At the ML-r²SCAN+rVV10 with HSE06 band edges level, chalcopyrite AgGaTe2 (101) on cubic Si (111) shows a VBM of AgGaTe2 relative to Si of -0.10 eV.
At the ML-r²SCAN+rVV10 with HSE06 band edges level, rhombohedral CaCO3 (0001) on cubic Si (110), coincidence cell 3 shows a VBM of CaCO3 relative to Si of -3.43 eV.
According to ML-r²SCAN+rVV10 with HSE06 band edges, orthorhombic Cu3AsS4 (110) on tetragonal ScPO4 (110) has a VBM of Cu3AsS4 relative to ScPO4 of 3.82 eV.
At the ML-r²SCAN+rVV10 with HSE06 band edges level, antifluorite K2S (111) on hexagonal ZnO (11-20), coincidence cell 2 shows a VBM of K2S relative to ZnO of 0.92 eV.
At the ML-r²SCAN+rVV10 with HSE06 band edges level, hexagonal AlN (0001)B on tetragonal NiF2 (101) shows a VBM of AlN relative to NiF2 of 0.72 eV.
At the ML-r²SCAN+rVV10 with HSE06 band edges level, C2/c BiO2(100) on P63/mmc GaSe(0001) shows a VBM of BiO2 relative to GaSe of -0.69 eV.
According to ML-r²SCAN+rVV10 with HSE06 band edges, cubic NaCl (110) on cubic Cu3NbS4 (110) has a VBM of NaCl relative to Cu3NbS4 of -2.72 eV.
At the ML-r²SCAN+rVV10 with HSE06 band edges level, monoclinic HfS3 (001) on B1 NaI (110), coincidence cell 3 shows a VBM of HfS3 relative to NaI of -0.54 eV.
At the ML-r²SCAN+rVV10 with HSE06 band edges level, matlockite-type PbBrF (001) on cubic BaSnO3 (110) shows a VBM of PbBrF relative to BaSnO3 of 0.56 eV.
According to ML-r²SCAN+rVV10 with HSE06 band edges, SiC (110) (F-43m) on cubic BaSnO3 (100) has a VBM of SiC relative to BaSnO3 of 2.11 eV.
At the ML-r²SCAN+rVV10 with HSE06 band edges level, cubic CrN (100) on orthorhombic Mg2SiO4 (101) shows a VBM of CrN relative to Mg2SiO4 of 2.77 eV.
At the ML-r²SCAN+rVV10 with HSE06 band edges level, tetragonal TlAlF4 (001) on trigonal SiO2 (10-11), coincidence cell 4 shows a VBM of TlAlF4 relative to SiO2 of 2.28 eV.
At the ML-r²SCAN+rVV10 with HSE06 band edges level, P4/nmm WO3(001) on R-3c LaAlO3(11-20), fit 2 shows a VBM of WO3 relative to LaAlO3 of -0.96 eV.
At the ML-r²SCAN+rVV10 with HSE06 band edges level, PuBr3-type DyCl3 (001) on hexagonal InGaO3 (0001) (remark: 4f levels left out) shows a VBM of DyCl3 relative to InGaO3 of 0.59 eV.
According to ML-r²SCAN+rVV10 with HSE06 band edges, rhombohedral KDyS2 (10-14) on hexagonal WSe2 (0001) (remark: 4f levels left out) has a VBM of KDyS2 relative to WSe2 of -0.37 eV.
According to ML-r²SCAN+rVV10 with HSE06 band edges, trigonal La2O2S (0001) on hexagonal BaAgSb (0001) has a VBM of La2O2S relative to BaAgSb of -3.95 eV.
According to ML-r²SCAN+rVV10 with HSE06 band edges, layered perovskite Ca3Ti2O7 (100) on rhombohedral Ca2AsI (0001) has a VBM of Ca3Ti2O7 relative to Ca2AsI of -0.13 eV.
According to ML-r²SCAN+rVV10 with HSE06 band edges, Fm-3m RbBr(110) on Pm-3m SrZrO3(110) has a VBM of RbBr relative to SrZrO3 of -0.55 eV.
According to ML-r²SCAN+rVV10 with HSE06 band edges, tetragonal LiOH (001) on tetragonal SnF4 (001) has a VBM of LiOH relative to SnF4 of 4.72 eV.
At the ML-r²SCAN+rVV10 with HSE06 band edges level, P4/nmm SnO(001) on Pn-3m Cu2O(111) shows a VBM of SnO relative to Cu2O of 0.62 eV.
According to ML-r²SCAN+rVV10 with HSE06 band edges, R-3m RbLuS2(10-14) on P63/mmc BaAgP(0001), fit 2 has a VBM of RbLuS2 relative to BaAgP of -3.22 eV.
At the ML-r²SCAN+rVV10 with HSE06 band edges level, tetragonal BaTe2 (112) on SiO2 (110) (I-42d), coincidence cell 2 shows a VBM of BaTe2 relative to SiO2 of 4.82 eV.
At the ML-r²SCAN+rVV10 with HSE06 band edges level, chalcopyrite CuBS2 (110) on hexagonal WSe2 (0001), coincidence cell 2 shows a VBM of CuBS2 relative to WSe2 of -0.99 eV.
According to ML-r²SCAN+rVV10 with HSE06 band edges, NaCl-type KH (110) on B3 BeTe (110) has a VBM of KH relative to BeTe of -1.96 eV.
At the ML-r²SCAN+rVV10 with HSE06 band edges level, monoclinic Cu2GeSe3 (010) on tetragonal AgGaSe2 (101) shows a VBM of Cu2GeSe3 relative to AgGaSe2 of 0.59 eV.
At the ML-r²SCAN+rVV10 with HSE06 band edges level, cubic Na2S (111) on tetragonal HgCdTe2 (001) [zincblende (100)] shows a VBM of Na2S relative to HgCdTe2 of -1.01 eV.
According to ML-r²SCAN+rVV10 with HSE06 band edges, cubic RuTe2 (111) on trigonal BaMg2Sb2 (10-11) has a VBM of RuTe2 relative to BaMg2Sb2 of -0.71 eV.
According to ML-r²SCAN+rVV10 with HSE06 band edges, cubic SrZrO3 (110) on cubic ZnGa2O4 (110) has a VBM of SrZrO3 relative to ZnGa2O4 of 0.21 eV.
According to ML-r²SCAN+rVV10 with HSE06 band edges, monoclinic YNbO4 (010) on tetragonal SnO2 (110) has a VBM of YNbO4 relative to SnO2 of 0.02 eV.
At the ML-r²SCAN+rVV10 with HSE06 band edges level, Pnma GdAlO3(100) on Fm-3m SrTe(100) (remark: 4f levels left out) shows a VBM of GdAlO3 relative to SrTe of -3.10 eV.
At the ML-r²SCAN+rVV10 with HSE06 band edges level, cubic C (110) on tetragonal Ba3SiO5 (001), coincidence cell 2 shows a VBM of C relative to Ba3SiO5 of -0.21 eV.
According to ML-r²SCAN+rVV10 with HSE06 band edges, cubic BaTe (100) on cubic BaSnO3 (110) has a VBM of BaTe relative to BaSnO3 of 2.54 eV.